monolayer PtTe2 on a Ti(10-11) electrode by ML-r²SCAN+rVV10 with HSE06 band edges (remark: this method failed a lab check) => Φ_Bn 1.17 eV
ScInS3 (space group R3m) by ML-r2SCAN (remark: without LO-TO splitting) => top zone-centre optical mode 355 1/cm
monoclinic Ag2Au2Mg3 (space group C2/m) by ML-r2SCAN => bare plasma frequency ω_pl 7.26 eV
orthorhombic MoS4W (space group Amm2), H in an interstitial position by ML-DD-RSH-CAM (remark: further charges may be stable) => (+1/0) donor level above the valence band 0.97 eV
rhombohedral Ba2C6InIr (space group R3c) by ML-r²SCAN+U => m_h* 1.08 m₀
monoclinic Ru2SSe3 (space group P21), Cu in an interstitial position by an ML model of the study of a defect (r²SCAN+rVV10, against HSE06's band edges) (remark: further charges may be stable) => ΔE_f of the defect at midgap under optimal growth conditions for its formation 1.43 eV
Pd(111)/SrSnO3(001) (orthorhombic perovskite type) by ML-r²SCAN+rVV10 with HSE06 band edges => Φ_Bn 0.79 eV
largely disordered NiZr on amorphous HfO2 with 4.5 O/nm² between them by ML-r2SCAN (remark: a learned potential made the glass; this method failed a lab check) => effective work function 3.72 eV
Ag3RhS3 (space group Pnma), interstitial Ag, in the growth that favours it most by ML-r²SCAN with HSE06 band edges (remark: further charges may be stable) => energy of defect formation with the Fermi level at the gap centre 0.76 eV
film of tetragonal RbAlF4(001) on cubic pyrochlore Ca2Ta2O7(100) by ML-r²SCAN+rVV10 with HSE06 band edges => VBM of the film relative to the substrate -3.41 eV
In4S2SbF2 (space group P63/mmc) by ML-r2SCAN => compression modulus 36.0 GPa
a-W0.54Si0.46 by ML-r2SCAN (remark: a learned potential made the glass; the modulus is about 15% above a fully relaxed glass's) => E 220 GPa